Estimated by a model fitted to DFT

Task: estimate the surrogate r²SCAN+rVV10 result for R-3m Ti8C5(01-12) on C2/m TiO(20-1).
Answer: work of separation 2.22 J/m²

Q: What does surrogate r²SCAN+rVV10 give for the LaCuOS(001)/SrMg2Sb2(0001) interface?
A: The work of separation is 1.3 J/m².

Q: What does surrogate r²SCAN+rVV10 give for the TiO2(100) [P4_2/mnm]/SrSe(100) interface?
A: The work of separation is 0.7 J/m².

Q: What does surrogate r²SCAN+rVV10 give for the Cu3Al(001)/La2O2Se(01-11) interface (remark: this method failed a lab check: work of separation)?
A: The work of separation is 0.93 J/m².

Task: estimate the surrogate r²SCAN+rVV10 result for the Pt(100)/Mo5Ge3(100) interface.
Answer: work of separation 3.78 J/m²

Q: What does surrogate r²SCAN+rVV10 give for the Zr(0001)/Sb(01-15) interface?
A: The work of separation is 2.46 J/m².

Q: What does surrogate r²SCAN+rVV10 give for Al-terminated LiAlO2(101) (γ-LiAlO2 type) with a Ca(001) overlayer (remark: this method failed a lab check: a work of adhesion's change between two substrates)?
A: The work of separation is 1.92 J/m².

Task: estimate the surrogate r²SCAN+rVV10 result for Pm-3m MgPd(110) on Pnnm CrB4(100).
Answer: work of separation 3.05 J/m²

Task: estimate the surrogate r²SCAN+rVV10 result for the Sm(0001)/Sc2Si2O7(010) interface (remark: this method failed a lab check: work of separation).
Answer: work of separation 1.58 J/m²

Task: estimate the surrogate r²SCAN+rVV10 result for the Co2Si(101)/IrGe(101) interface.
Answer: work of separation 4.75 J/m²

Task: estimate the surrogate r²SCAN+rVV10 result for Fd-3m MgAl2O4(111) on C2/c LuNbO4(110).
Answer: work of separation 2.4 J/m²

Task: estimate the surrogate r²SCAN+rVV10 result for the MnPt(101)/Ge2As2Te5(0001) interface (remark: this method failed a lab check: work of separation).
Answer: work of separation 1.26 J/m²

Task: estimate the surrogate r²SCAN+rVV10 result for the Nb4O5(100)/Ac(100) interface.
Answer: work of separation 3.1 J/m²

Q: What does surrogate r²SCAN+rVV10 give for Al3Sc(111) on TiB(101) (FeB structure) (remark: this method has passed no lab check, and failed one on pairs that react)?
A: The work of separation is 3.29 J/m².

Task: estimate the surrogate r²SCAN+rVV10 result for the Ru(10-11)/Sb(0001) interface.
Answer: work of separation 2.62 J/m²

Task: estimate the surrogate r²SCAN+rVV10 result for the PtCoO2(01-12)/Ti2N(110) interface.
Answer: work of separation 4.45 J/m²